Calculated results with some random noise added

According to approximate HSE06, the Cl-Zn pair (Cl_{O}–Zn_{Ga}) in monoclinic Ga₂O₃ has a transition level above valence band (+2/+1) of 0.26 eV.

At the approximate r2SCAN level, S-vacancy-assisted migration of S-site Cl in zinc blende ZnS (q=+1) shows a migration barrier (in all three dimensions) of 2.38 eV.

At the approximate HSE06 level, the Mg-Si pair (Mg_{Hf}–Si_{Hf}) in orthorhombic HfO₂ [Pca2₁, #29] (remark: the host may rearrange around Mg_Hf–Si_Hf(0)) shows a transition level above valence band (0/-2) of 1.53 eV.

According to approximate HSE06, the Al-H pair (Al_{Y}–Hᵢ) in C-type Y₂O₃ has a binding energy (positive if they attract) (Fermi level at the conduction band's bottom) of -0.18 eV.